Approximate values from a learned model for known or invented materials (not calculations).

We ran ML-r2SCAN+rVV10 with HSE06 band edges on a N dopant on a Te site (NTe) in CdCu<sub>2</sub>GeSe<sub>3</sub>Te (Cm) (at the allowed chemical potentials that minimize its formation energy) (remark: further charges may be stable) and found that its formation energy ΔE<sub>f</sub> with the Fermi level at the center of the bandgap is 2.57 eV. We ran ML-r2SCAN on orthorhombic Nd2FeSbO7 (Imma) and found that its shear modulus G is 93 GPa.